Machine-learning estimates, not calculations

With ML-r2SCAN+rVV10, we obtain for Cu2ZnGeS4 (110) (I-42m) with a Ba2Nb5O9 (001) (P4/mmm) overlayer (remark: this method failed a lab check: work of separation) a work of separation (WoS) of 0.97 J/m2.
With ML-r2SCAN+rVV10, we obtain for Sb2S3 (100) (Pnma) with an YNiBi (110) (F-43m) overlayer a work of separation (WoS) of 1.06 J/m2.
With ML-r2SCAN+rVV10, we obtain for CsH (110) (Fm-3m) with a LaMg3 (110) (Fm-3m) overlayer (remark: this method failed a lab check: work of separation) a work of separation (WoS) of 0.62 J/m2.
Calculations on Cmcm ScGe2(001) on Fm-3m Ca(110) with ML-r2SCAN+rVV10 yield a work of separation (WoS) of 1.97 J/m2.
With ML-r2SCAN+rVV10, we obtain for Mg2Ge (110) (Fm-3m) with a Cu (100) (Fm-3m) overlayer (remark: this method failed a lab check: work of separation) a work of separation (WoS) of 2.27 J/m2.
With ML-r2SCAN+rVV10, we obtain for I4/mmm WSi2(001) on F-43m ErAuSn(110) (remark: this method failed a lab check: work of separation) a work of separation (WoS) of 2.68 J/m2.
Calculations on Fm-3m RbCl(100) on Pm-3m KZnF3(100) with ML-r2SCAN+rVV10 yield a work of separation (WoS) of 0.41 J/m2.
Calculations on Bi2Al4O9 (001) (Pbam) with a SrPd2 (100) (Fd-3m) overlayer with ML-r2SCAN+rVV10 (remark: this method failed a lab check: work of separation) yield a work of separation (WoS) of 2.38 J/m2.
Calculations on F-43m CdTe(110) on C2/c ZrMo2O8(001) with ML-r2SCAN+rVV10 yield a work of separation (WoS) of 0.32 J/m2.
Calculations on NaMgF3 (010) (Pnma) with a TiRe (110) (Pm-3m) overlayer with ML-r2SCAN+rVV10 (remark: this method failed a lab check: work of separation) yield a work of separation (WoS) of 0.87 J/m2.
With ML-r2SCAN+rVV10, we obtain for Fm-3m Rh(111) on C2/c LaNbO4(010) (remark: this method failed a lab check: work of separation) a work of separation (WoS) of 1.12 J/m2.
Calculations on ZrO2 (110) (P21/c) with a PbO (100) (Pbcm) overlayer with ML-r2SCAN+rVV10 yield a work of separation (WoS) of 0.71 J/m2.
Calculations on ZnTe (110) (F-43m) with a Ba2ZnN2 (001) (I4/mmm) overlayer with ML-r2SCAN+rVV10 yield a work of separation (WoS) of 0.58 J/m2.
With ML-r2SCAN+rVV10, we obtain for SrHfO3 (001) (Pnma) with a Pd (110) (Fm-3m) overlayer (remark: this method failed a lab check: work of separation) a work of separation (WoS) of 1.67 J/m2.
Calculations on RbO (011) (Immm) with a LaZn5 (10-10) (P6/mmm) overlayer with ML-r2SCAN+rVV10 (remark: this method failed a lab check: work of separation) yield a work of separation (WoS) of 0.49 J/m2.
With ML-r2SCAN+rVV10, we obtain for Pnma PdGe(111) on P-4m2 Si3Ge(210) [diamond structure (310)] (remark: this method failed a lab check: work of separation) a work of separation (WoS) of 2.14 J/m2.